{"compound": "a-NbGeWSnOx (Nb:Ge:W:Sn = 44:26:20:10)", "method": "ML-r2SCAN+rVV10", "remark": "a learned potential made the glass", "modulus of elasticity in tension [GPa]": 51.4}
{"compound": "a-TeBPbOx (Te:B:Pb = 66:24:10)", "method": "ML-r2SCAN+rVV10", "remark": "a learned potential made the glass", "modulus of elasticity in tension [GPa]": 41.8}
{"compound": "a-TeNbPbOx (Te:Nb:Pb = 62:25:13)", "method": "ML-r2SCAN+rVV10", "remark": "a learned potential made the glass", "modulus of elasticity in tension [GPa]": 47.1}
{"compound": "amorphous Zr44Si30W24Ta2 oxide", "method": "ML-r2SCAN+rVV10", "remark": "a learned potential made the glass", "modulus of elasticity in tension [GPa]": 69}
{"compound": "a-In–Sb–Se (5 at.% In, 6 at.% Sb and 89 at.% Se)", "method": "ML-r2SCAN+rVV10", "remark": "a learned potential made the glass", "modulus of elasticity in tension [GPa]": 14.4}
{"compound": "a-ZnSnTaOx (Zn:Sn:Ta = 48:28:24)", "method": "ML-r2SCAN+rVV10", "remark": "a learned potential made the glass", "modulus of elasticity in tension [GPa]": 106}
{"compound": "amorphous Nb56Ti25Ga19 oxide", "method": "ML-r2SCAN+rVV10", "remark": "a learned potential made the glass", "modulus of elasticity in tension [GPa]": 82}
{"compound": "a-SiCN (atomic ratio Si:C:N = 38:27:35, density 3.075 g/cm³)", "method": "ML-r2SCAN+rVV10", "remark": "a learned potential made the glass", "modulus of elasticity in tension [GPa]": 295}
{"compound": "a-HfAlLaOx (Hf:Al:La = 69:20:11)", "method": "ML-r2SCAN+rVV10", "remark": "a learned potential made the glass", "modulus of elasticity in tension [GPa]": 139}
{"compound": "a-B:H (34 at.% H, density 1.836 g/cm³)", "method": "ML-r2SCAN+rVV10", "remark": "a learned potential made the glass", "modulus of elasticity in tension [GPa]": 168}
{"compound": "a-Si0.315C0.438N0.247:H (27 at.% H, density 2.730 g/cm³)", "method": "ML-r2SCAN+rVV10", "remark": "a learned potential made the glass", "modulus of elasticity in tension [GPa]": 244}
{"compound": "a-NbTiGeOx (Nb:Ti:Ge = 67:22:11)", "method": "ML-r2SCAN+rVV10", "remark": "a learned potential made the glass", "modulus of elasticity in tension [GPa]": 74}
{"compound": "amorphous zirconium scandium oxide (Sc/(Zr+Sc) = 0.15)", "method": "ML-r2SCAN+rVV10", "remark": "a learned potential made the glass", "modulus of elasticity in tension [GPa]": 141}
{"compound": "a-BSiSrOx (B:Si:Sr = 49:28:23)", "method": "ML-r2SCAN+rVV10", "remark": "a learned potential made the glass", "modulus of elasticity in tension [GPa]": 49.6}
{"compound": "a-SiSnLaOx (Si:Sn:La = 46:29:25)", "method": "ML-r2SCAN+rVV10", "remark": "a learned potential made the glass", "modulus of elasticity in tension [GPa]": 81}
{"compound": "amorphous Si59Se41", "method": "ML-r2SCAN+rVV10", "remark": "a learned potential made the glass", "modulus of elasticity in tension [GPa]": 41.5}